Surrogate-model predictions for known or invented materials:

orthorhombic Cr7 N16 Zn1 (Amm2)
functional: ML-DFT-r2SCAN
compression modulus: 169 GPa

tetragonal Ga1 Ge2 O6 Ti3 (I4/mmm)
functional: ML-DFT-r2SCAN
compression modulus: 130 GPa

rhombohedral ordered Si0.5Ge0.5Rh5 (R-3)
functional: ML-DFT-r2SCAN
compression modulus: 257 GPa

monoclinic Ag2 B2 S1 Se3 (C2)
functional: ML-DFT-r2SCAN
compression modulus: 81 GPa

orthorhombic Cu1 K1 Pa1 Te3 (Cmcm)
functional: ML-r²SCAN+rVV10
compression modulus: 28 GPa

rhombohedral Dy2 Fe3 Ni1 (R-3m)
functional: ML-DFT-r2SCAN
compression modulus: 103 GPa

orthorhombic Cu2 Ga2 Sc1 (Immm)
functional: ML-DFT-r2SCAN
compression modulus: 109 GPa

rhombohedral Al2 Ca3 Rh14 Sr3 Zn2 (R-3m)
functional: ML-DFT-r2SCAN
compression modulus: 125 GPa

rhombohedral Be7 C26 Hf1 Ti22 (R3m)
functional: ML-DFT-r2SCAN
compression modulus: 248 GPa

rhombohedral Al3 Ba3 P5 (R-3c)
functional: ML-DFT-r2SCAN
compression modulus: 46 GPa

cubic ordered Zn0.25Cd0.75S (P-43m)
functional: ML-r²SCAN+rVV10
compression modulus: 66 GPa

orthorhombic Au1 Hf3 Si5 (Cmcm)
functional: ML-DFT-r2SCAN
compression modulus: 144 GPa